Values estimated by a neural network for possibly hypothetical materials (not first-principles results).

compound, space group, system, theory, remark, result
Os (0001) on Al-ended Ti2AlN (0001) (211 MAX type), -, -, ML-r2SCAN+rVV10, this method failed a lab check, ideal work of separation (W_sep) 4.78 J m-2
Zr2Cr3Fe, C2/m, (001) surface, ML-r²SCAN, -, specific surface energy 2.19 J m-2
NiAl (110) on B2O3 (01−11) (trigonal boria type), -, -, ML-r2SCAN+rVV10 with HSE06 band edges, -, Schottky barrier height for electrons 3.33 eV
KSr4Bi3O12, Im-3m, -, ML-GW (G0W0 from r2SCAN), -, predicted energy band gap 2.67 eV
LaScY2S6, P-31m, -, ML-HSE, -, predicted energy band gap 3.04 eV
Sc4SiB4S, P-6m2, (11-21) surface, ML-r2SCAN+rVV10, -, specific surface energy 1.85 J m-2
Be2TeS, R3m, -, ML-r2SCAN+rVV10, -, mean κ_lat at 300 K with no phonon–isotope scattering (r2SCAN phonon BTE) 59 W m-1 K-1
film of monoclinic Ni3Sn4 (20-1) on orthorhombic Ag3PSe4 (110), -, -, ML-r2SCAN+rVV10, this method failed a lab check, separation work 1.03 J m-2